{"compound": "AgSe2Tm", "space_group": "No. 19", "system": "iron dopant on a thulium site", "method": "ML-HSE06", "remark": "further charges may be stable; 4f levels left out", "acceptor ionization energy (0/-) [eV]": 0.14}
{"compound": "interface of Mg0.9375Cd0.0625S with Al0.6875Ga0.3125P0.8125Sb0.1875, pseudomorphic on In0.375Al0.625As(001)", "method": "ML-HSE06 + spin-orbit coupling", "remark": "this method failed a lab check", "conduction-band edge of Al0.6875Ga0.3125P0.8125Sb0.1875 above that of Cd0.0625Mg0.9375S [eV]": -0.46}
{"compound": "interface of InSb0.125P0.875 with GaSb0.4375As0.5625, pseudomorphic on InP(001)", "method": "ML-HSE06 + spin-orbit coupling", "remark": "this method failed a lab check", "conduction-band edge of GaAs0.5625Sb0.4375 above that of InP0.875Sb0.125 [eV]": 0.19}
{"compound": "Cs2BeS2", "space_group": "P2_1/c", "method": "ML-HSE06", "predicted energy band gap [eV]": 3.97}
{"compound": "Ba7Sr7H12Cl4F12", "space_group": "P-31m", "method": "ML-r²SCAN", "hole effective mass [m0]": 3.23}
{"compound": "CrIrPt", "space_group": "I4mm", "method": "ML-LDA", "elastic shear modulus [GPa]": 179}
{"compound": "Cr2TiO5", "space_group": "P-1", "system": "(102) surface", "method": "ML-r²SCAN+U+rVV10", "ionization potential (IP) [eV]": 5.72}
{"compound": "Ba0.5Sr0.5Hf0.25Sn0.75O3/SrSnO3 on BaZrO3(001)", "method": "an ML model of a dielectric-dependent hybrid + spin-orbit coupling", "remark": "this method failed a lab check", "conduction-band edge of SrSnO3 above that of Ba0.5Sr0.5Hf0.25Sn0.75O3 [eV]": -0.86}